The numbers that follow are not calculations or measurements: all are machine-learned estimates of what the specified method would give. Some random noise has been added.

Estimated work of separation for a layer of Sn(100) on a substrate of Mo-ended Mo2B(001) (CuAl2 structure) with a sheet density of 2.2e14 C atoms per cm² sandwiched between them (remark: not checked against measurements) (ML-r2SCAN): about 2.3 J/m2.
Entry for an interface holding O at a dose of 4.1e14 cm^-2 between Ca(111) and Ti-ended Ti2AlC(0001) (211 MAX structure) (remark: not checked against measurements): ML-r2SCAN interfacial work of separation (both surfaces relaxed, impurity retained by the one that binds it more strongly) = 1.78 J/m².
If ML-r2SCAN is used for an overlayer of Os(0001) on ZnO(10-10) (wurtzite structure) with 4.0e14 atoms/cm² of B at the buried interface (remark: not checked against measurements), the resulting work of adhesion (energy per area to part the interface into relaxed surfaces, leaving the impurity where the energy is lower) is 2.4 J/m².
The ML-r2SCAN+rVV10 relaxed adhesion energy (work per area to split the interface, minimized over which surface keeps the impurity) for an overlayer of W(110) on rock salt-type ZrN(001) with H at 3.6 atoms per nm² at the buried interface (remark: this method has passed no lab check, and failed one on pairs that react) is 2.81 J/m2.
Based on ML-r2SCAN+rVV10, the work of separation (relaxed separated slabs minus the joined interface, per unit area, with the impurity on its preferred side) for the TiAl(101)/Pd-ended PdCoO2(0001) (delafossite structure) stack with an amount of C equivalent to 1/2 ML between the layers (remark: this method has passed no lab check, and failed one on pairs that react) is estimated at about 4.8 J/m².
System: Au(001) bonded to HfO2(-111) (baddeleyite structure) with 4.6 atoms of Cl per square nanometre in between (remark: not checked against measurements); functional: ML-r2SCAN; relaxed separation work: 0.2 J/m2.
At the ML-r2SCAN+rVV10 level, the work of separation for Pd(111) deposited over 13.8 Cl atoms per square nanometre on spinel-type MgAl2O4(001) (remark: this method failed a lab check: a work of adhesion's change between two substrates) is 0.48 J/m².
The relaxed interfacial work of separation that ML-r2SCAN assigns to Pt(111) on CaF2(111) (fluorite structure) with a sheet density of 1.3e15 C atoms per cm² trapped beneath the film (remark: not checked against measurements) is 0.1 J/m².
If you need the work of separation after relaxation for the TiN(001)-on-baddeleyite-type HfO2(111) interface carrying N at a coverage of 0.33 ML (remark: this method failed a lab check: a work of adhesion's change between two substrates), ML-r2SCAN+rVV10 gives about 0.3 J/m².
The entry for an interface holding 8.9 H atoms per square nanometre between Zn(0001) and Ti-ended Ti2AlC(0001) (211 MAX structure) (remark: this method has passed no lab check, and failed one on pairs that react) records the ML-r2SCAN+rVV10 work of separation as 1.64 J/m2.
What does ML-r2SCAN give for the relaxed work of separation of Ru(0001) on quartz-type GeO2(0001) with 10.7 atoms/nm² of C trapped beneath the film (remark: not checked against measurements)? about 0.01 J/m².
As for the TiN(001)/LiTaO3(11-20) (lithium niobate structure) stack with 6.2e14 atoms/cm² of O between the layers (remark: not checked against measurements), the relaxed work of separation with ML-r2SCAN comes out at 1.8 J/m².
